Machine-learning estimates, not calculations

monoclinic ZrO2 (P21/c), Mg on Zr's site next to Nb on Zr's site by surrogate HSE06 -> binding energy (positive if they attract) (Mg_Zr(-2) + Nb_Zr(0) → Mg_Zr–Nb_Zr(-2)) 0.11 eV
HfZrO4 (Pc), Re on Zr's site next to Ti on Hf's site, an ordered alloy by estimated HSE06 -> binding energy (positive if they attract) (between neutral defects) 0.21 eV
zinc-blende SiGe (F-43m), As on Si's site next to Hf on Ge's site, an ordered alloy by ML-HSE06 -> binding energy (positive if they attract) (Fermi level at mid-gap) 0.35 eV
cubic diamond (C), H in an interstitial position next to Bi at a substitutional site by estimated HSE06 -> binding energy (positive if they attract) (Bi_C(-1) + H_i(0) → Bi_C–H_i(-1)) 0.9 eV
4H-SiC, Si antisite on the C site next to Ba on the C site by ML-estimated HSE06 -> binding energy (positive if they attract) (between neutral defects) 0.84 eV
wurtzite GaN, N self-interstitial next to a vacant Ga site by ML-predicted HSE06 -> binding energy (positive if they attract) (v_Ga(-2) + N_i(0) → v_Ga–N_i(-2)) 3.19 eV
h-BN, Ga on the B site next to Cl on the N site by ML-predicted HSE06 -> binding energy (positive if they attract) (Fermi level at the conduction band's bottom) 2.43 eV
beta-Si3N4 (P63/m, No. 176), K in an interstitial position next to Mn on the Si site by ML-predicted HSE06 -> binding energy (positive if they attract) (Mn_Si(+1) + K_i(+1) → Mn_Si–K_i(+2)) -0.31 eV
HfO2 (Pca21, No. 29), Be in an interstitial position next to S on the O site by surrogate HSE06 -> binding energy (positive if they attract) (S_O(-2) + Be_i(-2) → S_O–Be_i(-4)) 0.54 eV
rhombohedral perovskite LaAlO3, C on the La site next to As on the O site by surrogate HSE06 -> binding energy (positive if they attract) (As_O(-1) + C_La(-1) → As_O–C_La(-2)) 2.18 eV
ZrSiO4 (I41/amd), Be on Zr's site next to Ca on Zr's site by ML-HSE06 -> binding energy (positive if they attract) (Be_Zr(+1) + Ca_Zr(0) → Be_Zr–Ca_Zr(+1)) 1.37 eV
zinc-blende GaP (F-43m, No. 216), vacant P site next to C on the Ga site by ML-predicted HSE06 -> binding energy (positive if they attract) (Fermi level at the conduction band's bottom) 1.19 eV
α-quartz SiO2 (P3221), Ga on Si's site next to Zn on Si's site by estimated HSE06 -> binding energy (positive if they attract) (between neutral defects) 1.29 eV
cuprite (Cu2O), W on the Cu site next to W on the Cu site by surrogate HSE06 -> binding energy (positive if they attract) (Fermi level at the valence band's top) -0.31 eV
diamond cubic Si (Fd-3m), interstitial Cr next to interstitial N by surrogate HSE06 -> binding energy (positive if they attract) (Cr_i(+1) + N_i(-1) → Cr_i–N_i(0)) 1.89 eV
InGaZnO4 (P2/m, No. 10), Na on the Ga site next to Be on the In site, ordered alloy by ML-estimated HSE06 -> binding energy (positive if they attract) (Fermi level at the conduction band's bottom) -0.34 eV
CaF2 (Fm-3m), K on Ca's site next to Na on Ca's site by ML-estimated HSE06 -> binding energy (positive if they attract) (Fermi level at the conduction band's bottom) -0.17 eV
ceria (CeO2) (Fm-3m, No. 225), Co in an interstitial position next to C on the O site by ML-estimated HSE06 -> binding energy (positive if they attract) (between neutral defects) 2 eV
corundum (Al2O3), Ti on the Al site next to Sc on the Al site by ML-HSE06 -> binding energy (positive if they attract) (Sc_Al(0) + Ti_Al(-1) → Sc_Al–Ti_Al(-1)) 0.36 eV
bixbyite Y2O3, S on the O site next to F on the O site by surrogate HSE06 -> binding energy (positive if they attract) (F_O(+1) + S_O(0) → F_O–S_O(+1)) 0.21 eV
GaSb-I, Ti on the Ga site next to P on the Ga site by estimated HSE06 -> binding energy (positive if they attract) (Fermi level at mid-gap) 0.11 eV
wurtzite AlN (P63mc, No. 186), Sb on the Al site next to Fe on the Al site by ML-predicted HSE06 -> binding energy (positive if they attract) (between neutral defects) 1.11 eV
cassiterite (SnO2), Y on the Sn site next to Cd on the Sn site by ML-estimated HSE06 -> binding energy (positive if they attract) (Cd_Sn(-1) + Y_Sn(-1) → Cd_Sn–Y_Sn(-2)) 0.15 eV
cubic BAs (F-43m, No. 216), vanadium in an interstitial position next to P on the As site by ML-estimated HSE06 -> binding energy (positive if they attract) (P_As(0) + vanadium_i(+1) → P_As–vanadium_i(+1)) 0.25 eV